Values estimated by a neural network for known or invented materials (not simulated directly).

Calculations on ErIrBe4 (F-43m) with ML-r²SCAN yield an energy of the next conduction band above the lowest one of 0.58 eV.

With ML-r²SCAN, we obtain for Ca2La2O5 (P-3) an energy of the next conduction band above the lowest one of 0.48 eV.

With ML-r2SCAN+rVV10, we obtain for SrCaAuAs (F-43m) an energy of the next conduction band above the lowest one of 0.81 eV.

Calculations on HgReO4 (P21/c) with ML-r2SCAN+rVV10 yield an energy of the next conduction band above the lowest one of 0.00 eV.

Calculations on monoclinic C10H16CdO14 (P2/m) with ML-r2SCAN+rVV10 yield an energy of the next conduction band above the lowest one of 0.13 eV.

Calculations on trigonal In2Mg3Te6 (P3m1) with ML-r2SCAN+rVV10 yield an energy of the next conduction band above the lowest one of 0.63 eV.

With ML-r2SCAN+rVV10, we obtain for triclinic W4Cu2N2H4SBr2 (P-1) an energy of the next conduction band above the lowest one of 0.33 eV.

With ML-r²SCAN, we obtain for monoclinic Tc2CaO8 (C2/m) an energy of the next conduction band above the lowest one of 0.06 eV.

Calculations on monoclinic C5H4N2O5Pt (P21/c) with ML-r2SCAN+rVV10 yield an energy of the next conduction band above the lowest one of 0.02 eV.

Calculations on orthorhombic ordered Ta0.5Nb0.5TiCu6S8 (Aea2) with ML-r²SCAN yield an energy of the next conduction band above the lowest one of 0.02 eV.

Calculations on monoclinic Tl12LaFrC5O18 (Cc) with ML-r²SCAN yield an energy of the next conduction band above the lowest one of 0.14 eV.

With ML-r²SCAN, we obtain for orthorhombic BeZnSe2 (Pmc21) an energy of the next conduction band above the lowest one of 0.23 eV.

Calculations on Sr2SBr2 (R-3m) with ML-r2SCAN+rVV10 yield an energy of the next conduction band above the lowest one of 1.64 eV.

With ML-r²SCAN, we obtain for triclinic Ga4Al2SrRa2Sb6O21 (P-1) an energy of the next conduction band above the lowest one of 0.30 eV.

With ML-r2SCAN+rVV10, we obtain for Na2Li2CaMgCd2Bi4 (P1) an energy of the next conduction band above the lowest one of 0.66 eV.

With ML-r2SCAN+rVV10, we obtain for tetragonal InNaRb2F6 (I4/m) an energy of the next conduction band above the lowest one of 3.59 eV.

Calculations on CaThCl6 (P-31c) with ML-r2SCAN+rVV10 yield an energy of the next conduction band above the lowest one of 0.02 eV.

Calculations on triclinic MoV2RbO8 (P-1) with ML-r²SCAN yield an energy of the next conduction band above the lowest one of 0.28 eV.

With ML-r²SCAN, we obtain for Er2Ge2O7 (P41212) an energy of the next conduction band above the lowest one of 1.14 eV.

With ML-r²SCAN, we obtain for triclinic CoFeTaHfAs2 (P1) an energy of the next conduction band above the lowest one of 0.06 eV.

With ML-r2SCAN+rVV10, we obtain for CsAlBr4 (Pnma) an energy of the next conduction band above the lowest one of 0.58 eV.

Calculations on orthorhombic F (Cmce) with ML-r2SCAN+rVV10 yield an energy of the next conduction band above the lowest one of 0.35 eV.

Calculations on tetragonal ordered KGa0.5Al0.5Te2 (I-4) with ML-r2SCAN+rVV10 yield an energy of the next conduction band above the lowest one of 0.83 eV.

With ML-r²SCAN, we obtain for triclinic Dy5WB6O18 (P-1) an energy of the next conduction band above the lowest one of 0.32 eV.

Calculations on triclinic Re2MnSe2O6 (P-1) with ML-r²SCAN yield an energy of the next conduction band above the lowest one of 0.16 eV.

Calculations on tetragonal ScFr2Si4O10F (I4/m) with ML-r²SCAN yield an energy of the next conduction band above the lowest one of 0.87 eV.

Calculations on rhombohedral In6TeO12 (R-3) with ML-r²SCAN yield an energy of the next conduction band above the lowest one of 3.61 eV.

With ML-r²SCAN, we obtain for CrZrO4(SO4) (P-1) an energy of the next conduction band above the lowest one of 0.03 eV.

With ML-r2SCAN+rVV10, we obtain for monoclinic YAgRbBr5 (C2/c) an energy of the next conduction band above the lowest one of 0.38 eV.

Calculations on chalcopyrite GaLiSe2 with ML-r²SCAN yield an energy of the next conduction band above the lowest one of 0.57 eV.

With ML-r²SCAN, we obtain for orthorhombic NaO2 (Pbca) an energy of the next conduction band above the lowest one of 0.01 eV.

Calculations on orthorhombic CdRbH3 (Cmcm) with ML-r2SCAN+rVV10 yield an energy of the next conduction band above the lowest one of 0.82 eV.